# Values estimated by a neural network for possibly hypothetical materials (not first-principles results)

formula & space group & functional & C44 [GPa] \\
\hline
Fe4 P12 Y1 & Im-3, No. 204 & ML-r²SCAN & 120.0 \\
Er3 Ga4 Zn7 & C2/m, No. 12 & ML-r²SCAN & 69.4 \\
Mo1 Nb4 S4 & I4/m, No. 87 & ML-r²SCAN & 69.5 \\
In2 Mg1 S6 Te1 & C2/c, No. 15 & ML-r²SCAN & 24.0 \\
Ba2Mg2Sb5 & Pnma & ML-r²SCAN+rVV10 & 21.3 \\
Al5 Mg12 Sn5 W2 & P3, No. 143 & ML-r²SCAN & 32.4 \\
Am2 Fe1 K3 O24 Te6 & C2, No. 5 & ML-r²SCAN & 39.4 \\
Au2 Mn4 Tm1 Zn6 & P-3m1, No. 164 & ML-r²SCAN & 36.3 \\
Hf5 Ti1 & P-62m, No. 189 & ML-r²SCAN & 57.0 \\
Ba1 F7 P1 & P21/m, No. 11 & ML-r²SCAN & 17.7 \\
Ca2CuBi8 & P4/mmm & ML-r²SCAN & 7.0 \\
Ca3 Cd2 O5 & C2/m, No. 12 & ML-r²SCAN & 68.4 \\
Cs1 Ge1 K1 O6 U1 & C2/m, No. 12 & ML-r²SCAN & 18.9 \\
Ag1 Ga3 Y3 & C2/m, No. 12 & ML-r²SCAN & 56.3 \\
Bi2 Li1 Ti4 & I4/mcm, No. 140 & ML-r²SCAN & 42.2 \\
Ga1 Sb1 Se2 Te2 Zn2 & C2, No. 5 & ML-r²SCAN+rVV10 & 23.7 \\
lithium bichromate & P-1, No. 2 & ML-r²SCAN & 16.1 \\
Al1 Co5 Mo5 Si2 & P21/m, No. 11 & ML-r²SCAN & 134.4 \\
La5 Rh1 S4 & I4/mmm, No. 139 & ML-r²SCAN+rVV10 & 24.8 \\
Au1 Ga2 Ru2 Sb4 Zr18 & P2/m, No. 10 & ML-r²SCAN & 61.5 \\
potassium metaantimonate & P6322, No. 182 & ML-PBEsol+U & 20.7 \\
Cr1 Te8 V4 & C2/m, No. 12 & ML-r²SCAN+rVV10 & 34.2 \\
Ge2 Ho2 Ni1 & C2/m, No. 12 & ML-r²SCAN & 68.9 \\
Ag2 Au3 Br12 K1 & P-1, No. 2 & ML-r²SCAN+rVV10 & 6.9 \\